calcium tantalum oxide (Ca<sub>4</sub>Ta<sub>6</sub>O<sub>19</sub>) (#4)
functional: ML-r2SCAN meta-GGA
r2SCAN-calculated gap in the absence of spin-orbit effects: 3.58 eV

barium hafnium iridium oxide (Ba<sub>4</sub>HfIr<sub>2</sub>O<sub>12</sub>) (#166)
functional: ML-r2SCAN meta-GGA
r2SCAN-calculated gap in the absence of spin-orbit effects: 0.84 eV

Li2BiF5 (Pnma)
functional: ML-r2SCAN meta-GGA
r2SCAN-calculated gap in the absence of spin-orbit effects: 5.44 eV

NaO<sub>14</sub>Ra<sub>4</sub>Sb<sub>3</sub>Si (#4)
functional: ML-r2SCAN meta-GGA
r2SCAN-calculated gap in the absence of spin-orbit effects: 2.95 eV

K3BaSr2Sb2As (Amm2)
functional: ML-r2SCAN meta-GGA
r2SCAN-calculated gap in the absence of spin-orbit effects: 1.27 eV

magnesium cadmium chloride (Mg<sub>2</sub>CdCl<sub>4</sub>) (#111)
functional: ML-r2SCAN meta-GGA
r2SCAN-calculated gap in the absence of spin-orbit effects: 2.81 eV

cesium silver gold bromide (Cs<sub>4</sub>AgAuBr<sub>2</sub>) (#139)
functional: ML-r2SCAN meta-GGA
r2SCAN-calculated gap in the absence of spin-orbit effects: 1.54 eV

Ru(NO)6(SbF4)2 (I4/m)
functional: ML-r2SCAN meta-GGA
r2SCAN-calculated gap in the absence of spin-orbit effects: 2.46 eV

AgCsSb<sub>2</sub>Te<sub>8</sub> (#84)
functional: ML-r2SCAN meta-GGA
r2SCAN-calculated gap in the absence of spin-orbit effects: 0.66 eV

C<sub>11</sub>H<sub>15</sub>ClBi<sub>2</sub>O<sub>2</sub> (#11)
functional: ML-r2SCAN meta-GGA
r2SCAN-calculated gap in the absence of spin-orbit effects: 3.35 eV

CsCu<sub>2</sub>InSi<sub>3</sub>Te<sub>10</sub> (#2)
functional: ML-r2SCAN meta-GGA
r2SCAN-calculated gap in the absence of spin-orbit effects: 0.81 eV

Sr3P2 (P-3m1)
functional: ML-r2SCAN meta-GGA
r2SCAN-calculated gap in the absence of spin-orbit effects: 1.18 eV

potassium lithium beryllium oxide (KLi<sub>5</sub>Be<sub>8</sub>O<sub>11</sub>) (#2)
functional: ML-r2SCAN meta-GGA
r2SCAN-calculated gap in the absence of spin-orbit effects: 5.99 eV

CaHf15O31 (P1)
functional: ML-r2SCAN meta-GGA
r2SCAN-calculated gap in the absence of spin-orbit effects: 4.70 eV

P<sub>2</sub>Te<sub>6</sub>Zn<sub>2</sub> (#148)
functional: ML-r2SCAN meta-GGA
r2SCAN-calculated gap in the absence of spin-orbit effects: 0.98 eV

rubidium technetium fluoride (RbTcF<sub>8</sub>) (#129)
functional: ML-r2SCAN meta-GGA
r2SCAN-calculated gap in the absence of spin-orbit effects: 1.27 eV